These calculated values have been blurred a little, so none is exact.

The shift of the electron barrier for S substituting for Si in plane 4 (site 6, 4 Si neighbors) at the a-Ti₀.₅₀Si₀.₅₀/Si interface, wide sample 8, according to approximate HSE06+SOC, is -0.59 eV.
We consider the As-doped a-Ti₀.₆₂Si₀.₃₈/Si contact (sample 1, dopant on Si site 8 in the film, coordination 6 Ti + 2 Si), for which the approximate r2SCAN (Ansatz, on VASP's structure, k points: 4) shift of the electron barrier is -0.1 eV.
The short answer is that the approximate r2SCAN (VASP, relaxed) shift of the electron barrier for the B-doped a-Ti₀.₅₀Si₀.₅₀/Si contact (sample 3, dopant on Si site 2 in the film, coordination 4 Ti + 4 Si) is 0.0 eV.
For Sn substituting for Ge in plane 2 at the interface of amorphous Ti₀.₃₃(Si,Ge)0.67 on Si₀.₅Ge₀.₅ (site 4, with 1 Ti, 3 Ge and 1 Si neighbors, sample 4), approximate r2SCAN (VASP, relaxed) gives the shift of the electron barrier as about -0.05 eV.
The approximate HSE06+SOC functional places the shift of the electron barrier for the S-doped a-Ti₀.₅₀(Si,Ge)0.50/Si₀.₅Ge₀.₅ contact (wide-cell sample 3, dopant on Ge site 6 in plane 4, with 1 Ge and 3 Si neighbors) at -0.68 eV.
The predicted shift of the electron barrier for sample 10 of the contact of amorphous Ti₀.₅₀(Si,Ge)0.50 on Si₀.₅Ge₀.₅ with Ge replaced by In at plane 3, site 3 (2 Ge and 2 Si neighbours), using approximate r2SCAN (VASP, unrelaxed, k points: 4, spin orbit: False), is about 0.51 eV.
For the As-for-Si substitution in layer 2 of a-Ti₀.₆₂Si₀.₃₈/Si interface sample 2 (site 4, NN: 1 Ti + 4 Si), we find the approximate HSE06+SOC shift of the electron barrier to be about -0.01 eV.
For the shift of the electron barrier for the amorphous Ti₀.₃₃(Si,Ge)0.67 contact to Si₀.₅Ge₀.₅ with Ge replaced by Ga at film site 6 (neighbouring atoms 3 Ti, 1 Ge and 2 Si, sample 3), the approximate r2SCAN (VASP, unrelaxed) value is about 0.05 eV.
Based on approximate r2SCAN (VASP, relaxed), the shift of the electron barrier for S for Si in plane 1 (site 2, with 4 Si as neighbours) at a contact of amorphous Ti0.33Si0.67 on Si, sample 4 is estimated at about -0.29 eV.
In approximate r2SCAN (VASP, relaxed), the shift of the electron barrier associated with a-Ti₀.₅₀Si₀.₅₀/Si interface model 10 with In_Si in plane 5 (site 1, 4 Si in the first shell) is about 0.82 eV.
According to approximate r2SCAN (VASP, relaxed, spin orbit: False), the shift of the electron barrier for the Sn-doped a-Ti₀.₅₀Si₀.₅₀/Si contact (sample 19, dopant on Si site 11 in the film, coordination 8 Ti + 1 Si) equals -0.10 eV.
